Source of all values: a machine-learned model estimating the named method's output, not calculations or measurements. Some random noise has been added.

The entry for Sb(0001) deposited over 1.43 ML of Cl on CoSi2(111) (remark: not checked against measurements) records the ML-predicted r2SCAN work of separation (relaxed, with the impurity staying on whichever surface gives the lower energy) as 0.1 J/m².
The table lists the ML-predicted HSE06 interstitial trapping energy for the dopant-decorated vacancy SiV in Ge with interstitial F attached (remark: all defects neutral) as 3.0 eV.
ML-predicted r2SCAN work of separation (relaxed separated slabs minus the joined interface, per unit area, with the impurity on its preferred side) for a layer of Al(001) on a substrate of Ti-terminated TiB2(0001) with Cl at a coverage of 0.83 ML sandwiched between them (remark: not checked against measurements): 0.0 J/m².
For the TiN(001)-on-rock salt-type TaN(110) interface carrying H at 9.2 atoms per nm² (remark: this method has passed no lab check, and failed one on pairs that react), we find the ML-predicted r²SCAN+rVV10 relaxed film-substrate work of separation to be about 0.9 J/m².
For the defect-pair binding energy (all species neutral, positive for attraction) for a single F adatom and a vacancy on the Mo sublattice on neighbouring sites in monolayer MoSe2, the ML-predicted HSE06 value is 1.7 eV.
ML-predicted r2SCAN puts the work of adhesion (energy per area to part the interface into relaxed surfaces, leaving the impurity where the energy is lower) for rutile-type TiO2(110) covered first with 3.9e14 atoms/cm² of S and then with Pt(111) (remark: not checked against measurements) at 0.22 J/m².
For reference, the ML-predicted HSE06 pair binding energy (neutral pair from neutral constituents, energy cost of separating the pair) for interstitial Ag next to interstitial Mn in diamond-cubic Ge (Fd-3m) is 0.8 eV.
In the case of the Pb(001)/TiO2-terminated SrTiO3(001) boundary decorated with S at a coverage of 1 ML (remark: this method failed a lab check: a work of adhesion's change between two substrates), the relaxed adhesion energy (work per area to split the interface, minimized over which surface keeps the impurity) from ML-predicted r²SCAN+rVV10 is 0.4 J/m².
Q: What is the ML-predicted r2SCAN segregation energy per dopant atom for a substitutional C atom located at the Si(100)/Ti2Ga3 boundary (remark: an idealized interface)? A: about -1.14 eV.
The ML-predicted HSE06 data give the binding energy (positive if they attract) (between neutral defects) for the zirconium–silver complex (Zr_i–Ag_i) in zinc-blende Si0.5Ge0.5 (modeled as an ordered alloy) as about 0.82 eV.
ML-predicted r2SCAN minimum segregation energy (interface minus semiconductor interior, at the most favourable site) for interstitial Fe at an interface site in the Tl (hcp)/Ge(100) stack (remark: an idealized interface): about -1.0 eV.
Method: ML-predicted r²SCAN+rVV10; property: relaxed separation energy per unit area; structure: an overlayer of Cr(110) on baddeleyite-type ZrO2(111) with 12.1 O atoms per square nanometre at the buried interface (remark: this method failed a lab check: a work of adhesion's change between two substrates); value: about 0.91 J/m².
For the segregation energy (final minus initial energy as the dopant leaves the semiconductor interior for the best interface site) of Te occupying one Si site at the junction of PdGa5 (relaxed from COD 1522867) and Si(110) (remark: an idealized interface), ML-predicted r2SCAN yields -2.13 eV.
ML-predicted r2SCAN segregation energy per atom (most stable interface position minus a position inside the semiconductor) for Bi at a site normally held by Ge at the boundary between Ge(111) and a film of VSi2 (CrSi2 type) (remark: an idealized interface): -0.72 eV.
The value we adopt for the ML-predicted HSE06 binding energy of the complex for neutral pair from neutral constituents (> 0 is attractive) of Crᵢ–Be_Ge in zinc-blende SiGe (F4̄3m, cubic, an ordered alloy) is 1.9 eV.
